a-SiO2/a-HfO2 interface with Ba–P oxide interlayer (cation ratio 50:50) / ML-r²SCAN (remark: a learned potential made the glass; this method failed a lab check; the HfO2 is largely crystalline) / threshold shift -0.85 V
amorphous SiO2/HfO2 with an oxide layer of 75% Al and 25% Pb / ML-r²SCAN (remark: a learned potential made the glass; this method failed a lab check; the HfO2 is largely crystalline) / threshold shift -0.21 V
amorphous SiO2/HfO2 gate stack with 3.6×10¹⁴ cations/cm² in its 50% Ce–50% Cs oxide dipole layer / ML-r²SCAN (remark: a learned potential made the glass; this method failed a lab check; the HfO2 is largely crystalline) / threshold shift -1.01 V
a-SiO2/a-HfO2 interface with Al–Sm oxide interlayer (cation ratio 50:50) / ML-r²SCAN (remark: a learned potential made the glass; this method failed a lab check; the HfO2 is largely crystalline) / threshold shift -0.25 V
a-SiO2/a-HfO2 interface with Al–Sm oxide interlayer (cation ratio 75:25) / ML-r²SCAN (remark: a learned potential made the glass; this method failed a lab check; the HfO2 is largely crystalline) / threshold shift -0.08 V
amorphous SiO2/HfO2 with an oxide layer of 75% Gd and 25% B / ML-r²SCAN (remark: a learned potential made the glass; this method failed a lab check; the HfO2 is largely crystalline) / threshold shift -0.36 V
a-SiO2/a-HfO2 interface with La–Ce oxide interlayer (cation ratio 50:50) / ML-r²SCAN (remark: a learned potential made the glass; this method failed a lab check; the HfO2 is largely crystalline) / threshold shift -0.54 V
a-SiO2/a-HfO2 interface with Al–U oxide interlayer (cation ratio 75:25) / ML-r²SCAN (remark: a learned potential made the glass; this method failed a lab check; the HfO2 is largely crystalline) / threshold shift 0.09 V
a-SiO2/a-HfO2 interface with Sr–Nb oxide interlayer (cation ratio 75:25) / ML-r²SCAN (remark: a learned potential made the glass; this method failed a lab check; the HfO2 is largely crystalline) / threshold shift -0.96 V
a-SiO2/a-HfO2 interface with Mo–Sn oxide interlayer (cation ratio 75:25) / ML-r²SCAN (remark: a learned potential made the glass; this method failed a lab check; the HfO2 is largely crystalline) / threshold shift -0.23 V
amorphous SiO2/HfO2 with an oxide layer of 50% Ge and 50% Sn, at 3.6×10¹⁴ cations/cm² / ML-r²SCAN (remark: a learned potential made the glass; this method failed a lab check; the HfO2 is largely crystalline) / threshold shift -0.06 V
amorphous SiO2/HfO2 with an oxide layer of 50% W and 50% Li, at 3.6×10¹⁴ cations/cm² / ML-r²SCAN (remark: a learned potential made the glass; this method failed a lab check; the HfO2 is largely crystalline) / threshold shift -0.66 V
amorphous SiO2/HfO2 with an oxide layer of 75% Cs and 25% La / ML-r²SCAN (remark: a learned potential made the glass; this method failed a lab check; the HfO2 is largely crystalline) / threshold shift -1.87 V
a-SiO2/a-HfO2 interface with Sn–Pr oxide interlayer (cation ratio 75:25) / ML-r²SCAN (remark: a learned potential made the glass; this method failed a lab check; the HfO2 is largely crystalline) / threshold shift -0.18 V
amorphous SiO2/HfO2 with an oxide layer of 75% Ho and 25% Lu / ML-r²SCAN (remark: a learned potential made the glass; this method failed a lab check; the HfO2 is largely crystalline) / threshold shift -0.31 V
amorphous SiO2/HfO2 with an oxide layer of 50% Mo and 50% Y, at 3.6×10¹⁴ cations/cm² / ML-r²SCAN (remark: a learned potential made the glass; this method failed a lab check; the HfO2 is largely crystalline) / threshold shift -0.26 V
amorphous SiO2/HfO2 with an oxide layer of 50% Be and 50% La, at 3.6×10¹⁴ cations/cm² / ML-r²SCAN (remark: a learned potential made the glass; this method failed a lab check; the HfO2 is largely crystalline) / threshold shift -0.35 V
a-SiO2/a-HfO2 interface with Eu–Ga oxide interlayer (cation ratio 75:25) / ML-r²SCAN (remark: a learned potential made the glass; this method failed a lab check; the HfO2 is largely crystalline) / threshold shift -0.33 V
amorphous SiO2/HfO2 with an oxide layer of 75% La and 25% Tc / ML-r²SCAN (remark: a learned potential made the glass; this method failed a lab check; the HfO2 is largely crystalline) / threshold shift -0.53 V
a-SiO2/a-HfO2 interface with Ra–Nb oxide interlayer (cation ratio 75:25) / ML-r²SCAN (remark: a learned potential made the glass; this method failed a lab check; the HfO2 is largely crystalline) / threshold shift -0.99 V
a-SiO2/a-HfO2 interface with Sn–Ta oxide interlayer (cation ratio 75:25) / ML-r²SCAN (remark: a learned potential made the glass; this method failed a lab check; the HfO2 is largely crystalline) / threshold shift -0.09 V
amorphous SiO2/HfO2 gate stack with 10.9×10¹⁴ cations/cm² in its 50% B–50% Ho oxide dipole layer / ML-r²SCAN (remark: a learned potential made the glass; this method failed a lab check; the HfO2 is largely crystalline) / threshold shift -0.24 V
a-SiO2/a-HfO2 interface with Ce–Sm oxide interlayer (cation ratio 75:25) / ML-r²SCAN (remark: a learned potential made the glass; this method failed a lab check; the HfO2 is largely crystalline) / threshold shift -0.48 V
amorphous SiO2/HfO2 with an oxide layer of 75% Rb and 25% Nb / ML-r²SCAN (remark: a learned potential made the glass; this method failed a lab check; the HfO2 is largely crystalline) / threshold shift -1.65 V